Estimates for ideal, clean interfaces

PaN(100) [Fm-3m] on top of Co2FeAl(100) [Fm-3m]
functional: estimated r2SCAN+rVV10
work of interfacial separation: 4.09 J/m²